Estimated by a model fitted to DFT

1. film of Sr (111) on zircon-type HfSiO4 (101): ML-r2SCAN+rVV10 (remark: this method failed a lab check: a work of adhesion's change between two substrates) work of separation 1.4 J/m²
2. R-3m KDyS2 (0001) deposited on Fm-3m LiBr (110): ML-r2SCAN+rVV10 work of separation 0.3 J/m²
3. Fm-3m RbH (100) deposited on P6_3/mmc MoTe2 (0001): ML-r2SCAN+rVV10 work of separation 0.3 J/m²
4. F-43m TaRuSb (100) deposited on P4mm BaTiO3 (100): ML-r2SCAN+rVV10 work of separation 1.7 J/m²
5. P6/mmm LaGa2(0001) on I-42d SiO2(101): ML-r2SCAN+rVV10 (remark: this method failed a lab check: work of separation) work of separation 2.9 J/m²
6. Imma BaAg2 (011) deposited on I4_1/amd TiO2 (101): ML-r2SCAN+rVV10 (remark: this method failed a lab check: work of separation) work of separation 1 J/m²
7. Pnma ZrGe (001) deposited on P4/mbm YB4 (100): ML-r2SCAN+rVV10 work of separation 2.9 J/m²
8. I4/mcm Hf2Si (101) deposited on Pmmn TaNi3 (001): ML-r2SCAN+rVV10 work of separation 4.4 J/m²
9. Ce(111) on Mo-ended SrMoO3(001) (cubic perovskite structure): ML-r2SCAN+rVV10 (remark: this method has passed no lab check, and failed one on pairs that react) work of separation 2.9 J/m²
10. C2/c Ta2O5 (110) deposited on P-3m1 MgBr2 (0001): ML-r2SCAN+rVV10 work of separation 0.3 J/m²
11. C2/m NbAs2 (20-1) deposited on P6_3/mmc PdTe (10-10): ML-r2SCAN+rVV10 work of separation 0.9 J/m²
12. F-43m BeSe (100) deposited on P-3m1 SrMg2As2 (0001): ML-r2SCAN+rVV10 work of separation 1.1 J/m²
13. I4/mmm In (110) deposited on P-3m1 Ta2C (01-11): ML-r2SCAN+rVV10 work of separation 2.2 J/m²
14. P6/mmm MgB2 (10-10) deposited on Fm-3m NaCl (100): ML-r2SCAN+rVV10 (remark: this method failed a lab check: work of separation) work of separation 0.6 J/m²
15. Im-3m W (111) deposited on I4/mmm Bi2O2Te (101): ML-r2SCAN+rVV10 (remark: this method failed a lab check: work of separation) work of separation 2.4 J/m²
16. Im-3m Na(110) on Cc Cu2GeS3(010): ML-r2SCAN+rVV10 (remark: this method failed a lab check: work of separation) work of separation 1.4 J/m²
17. P4_2/mnm IrO2 (110) deposited on Pmn2_1 Cu2MgSiS4 (110): ML-r2SCAN+rVV10 (remark: this method failed a lab check: work of separation) work of separation 1.2 J/m²
18. Pm-3m SrTl(110) on P4mm PbTiO3(100): ML-r2SCAN+rVV10 (remark: this method failed a lab check: work of separation) work of separation 1.6 J/m²
19. I4/mmm Mn3Ga (001) deposited on Pm-3n Cr3Si (110): ML-r2SCAN+rVV10 work of separation 4.8 J/m²
20. Pnma IrGe (001) deposited on Pbcm PbO (100): ML-r2SCAN+rVV10 (remark: this method failed a lab check: work of separation) work of separation 0.5 J/m²
21. P-4m2 AlGaAs2 (112) [zincblende (110)] deposited on P-43m Cu3TaSe4 (110): ML-r2SCAN+rVV10 work of separation 0.8 J/m²
22. P6_3/mmc V2AlC (0001) deposited on F-43m AlAs (110): ML-r2SCAN+rVV10 (remark: this method failed a lab check: work of separation) work of separation 2.9 J/m²
23. Pnma Ni3B (011) deposited on Fm-3m LaN (100): ML-r2SCAN+rVV10 (remark: this method failed a lab check: work of separation) work of separation 2.4 J/m²
24. P6_222 NbSi2 (0001) deposited on I4/mcm Mo5Si3 (110): ML-r2SCAN+rVV10 work of separation 4.3 J/m²
25. R3m NiS (10-11) deposited on P-62m Pd2Si (0001): ML-r2SCAN+rVV10 work of separation 1.8 J/m²
26. Pm-3n V3Ge (110) deposited on Pa-3 PdAs2 (110): ML-r2SCAN+rVV10 work of separation 4.1 J/m²
27. Fm-3m Pt(110) on Pnma LaYO3(110): ML-r2SCAN+rVV10 (remark: this method failed a lab check: work of separation) work of separation 1.8 J/m²
28. Pm-3m TbMg (100) deposited on I4/mcm CoSn2 (100): ML-r2SCAN+rVV10 work of separation 2.6 J/m²
29. Pnma Sr2Si (001) deposited on P4/mmm Ca3BN3 (110): ML-r2SCAN+rVV10 work of separation 1.1 J/m²
30. Pnnm Pd2B(101) on Cmcm NiB(010): ML-r2SCAN+rVV10 work of separation 3.1 J/m²
31. Im-3m Nb(100) on P21 Te2O5(100): ML-r2SCAN+rVV10 (remark: this method failed a lab check: work of separation) work of separation 4.6 J/m²
32. Pm-3m MgAu (100) deposited on Pm-3m Ti3InN (100): ML-r2SCAN+rVV10 work of separation 2.5 J/m²